Q: What does ML-r2SCAN+rVV10 give for an isolated La impurity in C (carbon) (space group P6<sub>3</sub>/mmc)?
A: The enthalpy of dissolution of the solute from its elemental form is 6.91 eV.

Task: estimate the ML-r2SCAN result for a dilute Bi solute in Cu (space group Fm-3m).
Answer: enthalpy of dissolution of the solute from its elemental form 1.93 eV